Learned estimates of DFT results for known or invented materials (not calculations):

compound & method & remark & n-SBH [eV] \\
\hline
Fm-3m Pt (110)/Fm-3m MgO (100) & ML-r²SCAN+rVV10 with HSE06 band edges & this method failed a lab check & 3.84 \\